Output of a DFT surrogate for possibly hypothetical materials (not simulated directly):

[ML-DFT-r2SCAN] Y5Ag [P4/mmm]: volume = 30.4 A^3/atom
[ML-r2SCAN+rVV10 shifted to the HSE06 gap] NaSnNbSe [P3m1, no. 156]: 589 nm absorption coefficient due to k-conserving transitions = 36.5 per μm
[ML-DFT-r2SCAN] Nd3Cd3In4As3O9 [P4/nmm]: vibrational Helmholtz free energy at 1000 K = -345 meV atom⁻¹
[ML-r2SCAN+rVV10 shifted to the HSE06 gap] ordered Cs0.5K0.375Na0.125I [R-3m, no. 166]: 589 nm absorption coefficient due to k-conserving transitions = 0.0 per μm